Y2Zr6Sn6SbTePt8 [P1, No. 1]; ML-DFT (r2SCAN); largest longitudinal d: 1 pC/N
Sc3GaO6 [Cmc2_1, No. 36]; ML-r2SCAN and HSE06; largest longitudinal d: 3 pC/N
VCeMnSnO6 [P1]; ML-r2SCAN+U and HSE06; largest longitudinal d: 7 pC/N
Dy3BeAlS7 [P63]; ML-r2SCAN and HSE06; largest longitudinal d: 10 pC/N
NaZnGeO3(OH) [P2_12_12_1, No. 19]; ML-DFT (r2SCAN); largest longitudinal d: 2 pC/N
BaSrTi2N4 [P4mm]; ML-DFT (r2SCAN); largest longitudinal d: 9 pC/N
SrAu2SnSeS3 [P1, No. 1]; ML-r2SCAN+rVV10 and r2SCAN; largest longitudinal d: 21 pC/N
MnSe2O7 [Fdd2, No. 43]; ML-r2SCAN+U and HSE06; largest longitudinal d: 13 pC/N
Cs2NaAl15S24 [F-43m]; ML-DFT (r2SCAN); largest longitudinal d: 2 pC/N
MnNbO4 [I4_1md, No. 109]; ML-PBEsol+U; largest longitudinal d: 6 pC/N
MgB6O10 [Cm, No. 8]; ML-DFT (r2SCAN); largest longitudinal d: 3 pC/N
Cu3P11 [Cm]; ML-DFT (r2SCAN); largest longitudinal d: 2 pC/N